Machine-learning estimates, not calculations

Within estimated HSE, Beᵢ-Sn_Si in diamond cubic Si is found to have a binding energy of the complex (positive = bound) for neutral pair from neutral constituents of 0.24 eV.

Within ML-HSE, Mg_In-Ca_In in CuAu-type In₀.₅Ga₀.₅As (an ordered alloy) is found to have a binding energy of the complex (positive = bound) for (Ca_In–Mg_In)¹⁻ formed from Ca_In¹⁻ + Mg_In¹⁻ + h⁺ of -0.11 eV.

W on Ga's site next to interstitial O in β-Ga2O3 in C2/m was studied in ML-predicted HSE, where its binding energy of the complex (positive = bound) for (W_Ga–Oᵢ)³⁺ formed from W_Ga³⁺ + Oᵢ⁰ equals 0.22 eV.

F on Ge's site next to N on Ge's site in diamond-cubic Ge in Fd-3m was studied in ML-estimated HSE, where its binding energy of the complex (positive = bound) for Fermi energy at the valence band edge equals 2.27 eV.

Within ML-estimated HSE, Sr_Ga-Se_As in zinc-blende AsGa in F4̄3m is found to have a binding energy of the complex (positive = bound) for (Se_As–Sr_Ga)⁰ formed from Se_As¹⁺ + Sr_Ga¹⁻ of 0.69 eV.

Within ML-HSE, Re on Zn's site next to interstitial Cu in wurtzite ZnO in P63mc is found to have a binding energy of the complex (positive = bound) for Fermi energy at the valence band edge of -2.29 eV.

Mn_Ga-Hf_Ga in wurtzite GaN was studied in estimated HSE, where its binding energy of the complex (positive = bound) for Fermi energy at mid-gap equals 0.62 eV.

Zn_Ga-Fe_Ga in monoclinic GaInO₄Zn in P2/m (an ordered alloy) was studied in surrogate HSE, where its binding energy of the complex (positive = bound) for (Fe_Ga–Zn_Ga)⁰ formed from Fe_Ga⁰ + Zn_Ga⁰ equals 0.37 eV.

Within surrogate HSE, La on Al's site next to a vacancy of Al in wurtzite AlN in P63mc is found to have a binding energy of the complex (positive = bound) for Fermi energy at the valence band edge of 0.59 eV.

Pt on C's site next to interstitial Na in C in Fd-3m was studied in ML-HSE, where its binding energy of the complex (positive = bound) for (Pt_C–Naᵢ)¹⁺ formed from Pt_C⁰ + Naᵢ¹⁺ equals 0.94 eV.

C on Mo's site next to In on Mo's site in 2H-MoS2 in P63/mmc was studied in ML-predicted HSE, where its binding energy of the complex (positive = bound) for (C_Mo–In_Mo)¹⁻ formed from C_Mo⁰ + In_Mo¹⁻ equals 0.65 eV.

Within ML-estimated HSE, Fᵢ-Mo_Zr in monoclinic O₂Zr is found to have a binding energy of the complex (positive = bound) for neutral pair from neutral constituents of 2.33 eV.

Mg_Zr-Ca_Hf in monoclinic ordered Hf₀.₅Zr₀.₅O₂ in Pc (an ordered alloy) was studied in ML-HSE, where its binding energy of the complex (positive = bound) for (Ca_Hf–Mg_Zr)¹⁺ formed from Ca_Hf⁰ + Mg_Zr¹⁺ equals 1.21 eV.

Y_Ge-C_O in alpha-quartz GeO₂ was studied in ML-predicted HSE, where its binding energy of the complex (positive = bound) for (C_O–Y_Ge)²⁺ formed from C_O²⁺ + Y_Ge⁰ equals 3.15 eV.

Within ML-HSE, F_O-Cu_Si in sinoite (N₂OSi₂) is found to have a binding energy of the complex (positive = bound) for neutral pair from neutral constituents of 5.45 eV.

Within surrogate HSE, Mnᵢ-F_O in ferroelectric orthorhombic HfO₂ is found to have a binding energy of the complex (positive = bound) for neutral pair from neutral constituents of 1.5 eV.

Naᵢ-Cl_C in 4H-CSi in P6₃mc was studied in ML-estimated HSE, where its binding energy of the complex (positive = bound) for Fermi energy at the conduction band edge equals 1.15 eV.

Within ML-estimated HSE, a vanadium interstitial defect neighboring a H interstitial defect in h-BN is found to have a binding energy of the complex (positive = bound) for neutral pair from neutral constituents of 4.15 eV.

Ta on In's site next to interstitial Be in bixbyite In2O3 in Ia-3 was studied in ML-HSE, where its binding energy of the complex (positive = bound) for (Ta_In–Beᵢ)²⁺ formed from Ta_In²⁺ + Beᵢ²⁺ + 2 e⁻ equals -0.74 eV.

Within ML-estimated HSE, Zn_Si-Ga_Si in alpha-quartz O₂Si in P3₂21 is found to have a binding energy of the complex (positive = bound) for (Ga_Si–Zn_Si)²⁻ formed from Ga_Si¹⁻ + Zn_Si¹⁻ of -0.27 eV.

Niᵢ-Hᵢ in zinc-blende Si₀.₅Ge₀.₅ (an ordered alloy) was studied in surrogate HSE, where its binding energy of the complex (positive = bound) for (Hᵢ–Niᵢ)¹⁺ formed from Hᵢ¹⁺ + Niᵢ⁰ equals 0.38 eV.

Y_Hf-Ta_Si in hafnon (HfO₄Si) was studied in surrogate HSE, where its binding energy of the complex (positive = bound) for neutral pair from neutral constituents equals 5.69 eV.

Within ML-HSE, La_In-Ga_P in zinc-blende InP in F4̄3m is found to have a binding energy of the complex (positive = bound) for (Ga_P–La_In)²⁻ formed from Ga_P²⁻ + La_In⁰ of -0.09 eV.

Within ML-estimated HSE, Ag on Y's site next to W on Y's site in cubic Y2O3 in Ia-3 is found to have a binding energy of the complex (positive = bound) for (Ag_Y–W_Y)¹⁺ formed from Ag_Y²⁻ + W_Y³⁺ of 2 eV.

Within ML-estimated HSE, W_Zn-Mo_Zn in zinc-blende TeZn is found to have a binding energy of the complex (positive = bound) for (Mo_Zn–W_Zn)⁰ formed from Mo_Zn⁰ + W_Zn⁰ of 0.27 eV.

Within ML-estimated HSE, V_La-Ta_La in rhombohedral AlLaO₃ is found to have a binding energy of the complex (positive = bound) for (Ta_La–V_La)²⁺ formed from Ta_La²⁺ + V_La⁰ of 0.54 eV.

Within ML-predicted HSE, Cl_O-C_O in theta-Al₂O₃ in C2/m is found to have a binding energy of the complex (positive = bound) for neutral pair from neutral constituents of 3.69 eV.

A zinc atom occupying a boron lattice site complexed with a tin atom occupying a boron lattice site in cubic boron arsenide in F-43m was studied in ML-estimated HSE, where its binding energy of the complex (positive = bound) for neutral pair from neutral constituents equals 2.08 eV.